Properties predicted by machine learning for materials that may not exist (not simulated directly):

ML-r²SCAN gives Nb3GeC (space group Cmcm, orthorhombic) a Poisson coefficient of 0.288. ML-r²SCAN gives InIr3 (space group Pm-3m, cubic) a Poisson coefficient of 0.323. ML-r²SCAN+rVV10 predicts that CaMnSiS4 (space group P-1) has a Poisson coefficient of 0.287. ML-r²SCAN predicts that Sc2Pd3Ag (space group P-3m1) has a Poisson coefficient of 0.420. ML-r²SCAN gives YMo2LaO9 (space group C2/c, monoclinic) a Poisson coefficient of 0.324. ML-r²SCAN gives Al8Ni2Rh (space group Cmmm, orthorhombic) a Poisson coefficient of 0.275. ML-r²SCAN predicts that Rb2GaCu (space group F222, orthorhombic) has a Poisson coefficient of 0.325. ML-r²SCAN predicts that HfTi4Al (space group Cmmm) has a Poisson coefficient of 0.308. ML-r²SCAN gives Ti3TmCN (space group P-3m1, trigonal) a Poisson coefficient of 0.306. ML-r²SCAN predicts that TiRh2Ga3 (space group I4/mmm, tetragonal) has a Poisson coefficient of 0.326. ML-r²SCAN predicts that Pt5Ag (space group Pmmn, orthorhombic) has a Poisson coefficient of 0.385. ML-r²SCAN predicts that Ca5LaSn6 (space group Cmmm, orthorhombic) has a Poisson coefficient of 0.265. ML-r²SCAN gives Ba2Ag2ZnO2S2 (space group I4/mmm, tetragonal) a Poisson coefficient of 0.287. ML-r²SCAN gives TiWN (space group P4/nmm) a Poisson coefficient of 0.276. ML-r²SCAN predicts that Hf2Al6Fe4Si8Pd (space group Cc, monoclinic) has a Poisson coefficient of 0.225. ML-r²SCAN+rVV10 gives Ca2FeSnBSb3 (space group Cm, monoclinic) a Poisson coefficient of 0.283. ML-r²SCAN predicts that CoRuZnCa (space group F-43m) has a Poisson coefficient of 0.341. ML-r²SCAN+rVV10 gives MnRu2Te6 (space group C2/m, monoclinic) a Poisson coefficient of 0.277. ML-r²SCAN gives BaPdSi (space group P213, cubic) a Poisson coefficient of 0.333. ML-r²SCAN predicts that Co4NiSi3 (space group C2/m, monoclinic) has a Poisson coefficient of 0.285. ML-r²SCAN gives VCo6Ga (space group P4/mmm, tetragonal) a Poisson coefficient of 0.302. ML-r²SCAN predicts that Sc3Cu3GeSi2 (space group P-62m) has a Poisson coefficient of 0.224. ML-r²SCAN gives Zr10Zn6Mn (space group P-31m, trigonal) a Poisson coefficient of 0.325. ML-r²SCAN gives LiTaO2 (space group R3m, rhombohedral) a Poisson coefficient of 0.260. ML-r²SCAN predicts that Y2Al3Sn (space group Pmm2) has a Poisson coefficient of 0.231. ML-r²SCAN+U predicts that Ba4Co6F19 (space group C2, monoclinic) has a Poisson coefficient of 0.318. ML-r²SCAN+rVV10 gives B22H22MnN8O6S2 (space group P-1, triclinic) a Poisson coefficient of 0.299. ML-r²SCAN gives Ti2N2S (space group C2/c) a Poisson coefficient of 0.296. ML-r²SCAN gives TiNi5Zn2 (space group I4/mmm, tetragonal) a Poisson coefficient of 0.305. ML-r²SCAN gives Mg2Bi4Pd15RuAu (space group I4/mmm, tetragonal) a Poisson coefficient of 0.355. ML-r²SCAN gives AgBi2Cr3Se8 (space group R3m, rhombohedral) a Poisson coefficient of 0.364. ML-r²SCAN gives CaMg2Cu3Ni (space group R3m) a Poisson coefficient of 0.299.